Every entry in this file is a machine-learned estimate of what the listed functional would return, not a calculated or measured result. Some random noise has been added.

In the case of a single copper adatom as a nearest neighbour of one niobium atom adsorbed on the sheet in single-layer MoS2, the pair binding energy (energy of the isolated neutral defects minus that of the neutral pair) from ML-DFT-HSE06 is about 1.99 eV.
According to ML-DFT-HSE06, the pair binding energy (positive if bound) for neutral pair from neutral constituents for S on N's site next to interstitial Cu in h-BN (P63/mmc) equals about 0.59 eV.
The pairing energy for neutral defects (energy released on pairing) for a pair made of Li in an interstitial position and vanadium in an interstitial position in zircon (ZrSiO$_{4}$), according to ML-DFT-HSE06, is about 0.4 eV.
Within the ML-DFT-HSE06 approximation, the binding energy (neutral pair from neutral constituents, positive if bound) for Cl at an interstitial site next to Zr at an interstitial site (Cl(i)–Zr(i)) in wurtzite aluminum nitride takes the value 4.62 eV.
For a system consisting of the Co–Co complex (Co_Mo–Co_i) in 2H-molybdenum disulfide (P63/mmc), the ML-DFT-HSE06 complex binding energy (positive if bound) for neutral pair from neutral constituents is 1.8 eV.
Estimated binding energy (energy cost of separating the pair) for neutral pair from neutral constituents for S on O's site next to interstitial B in theta-Al2O3 (C2/m) (ML-DFT-HSE06): about -0.93 eV.
The ML-DFT-HSE06 result for the binding energy (positive if they attract) (between neutral defects) of Li on C's site next to Zr on C's site in C (Fd-3m) is about 6.84 eV.
Checked the ML-DFT-HSE06 association energy (neutral defects, positive if bound) for substitutional Bi on the Si site complexed with Zr in an interstitial position (Bi_Si–Zrᵢ) in alpha-quartz SiO₂ (P3₂21) and got 5.3 eV.
Q: What is the ML-DFT-HSE06 complex binding energy (neutral defects, positive = bound) for a silicon substitutional on sulfur adjacent to a germanium substitutional on molybdenum in 2H-MoS2? A: 0.90 eV.
The binding energy (positive if they attract) (between neutral defects) obtained with ML-DFT-HSE06 for Sn on Cu's site next to interstitial Ni in Cu2O (Pn-3m) is 1.4 eV.
[ML-DFT-HSE06] The binding energy (positive if they attract) (between neutral defects) for Cd on Be's site next to Sb on O's site in wurtzite BeO (P63mc) is -0.54 eV.
The short answer is that the ML-DFT-HSE06 binding energy (positive if they attract) (between neutral defects) for Cd on Hf's site next to interstitial C in HfZrO4 (Pc, an ordered alloy) is 2.98 eV.
In the case of Li on Hf's site next to Ni on Hf's site in HfO2 (Pca21), the association energy (isolated defects minus complex) for neutral defects from ML-DFT-HSE06 is 0.96 eV.
For Ge on Ti's site next to In on Sr's site in tetragonal SrTiO3 (I4/mcm), we find the ML-DFT-HSE06 binding energy (positive if they attract) (between neutral defects) to be 0.2 eV.
The value we adopt for the ML-DFT-HSE06 complex binding energy for neutral defects (positive if bound) of a C vacancy next to a substitutional vanadium atom in cubic diamond (carbon) is 7.4 eV.
The binding energy E_b for neutral pair from neutral constituents (positive if bound) that ML-DFT-HSE06 assigns to the (Nᵢ + C(Ga)) complex in beta-gallia (C2/m) is 3.7 eV.
Within ML-DFT-HSE06, the Eb (neutral pair from neutral constituents, > 0 is attractive) for the Na–Nb complex (Na_i–Nb_i) in ZB indium monophosphide comes to 0.4 eV.
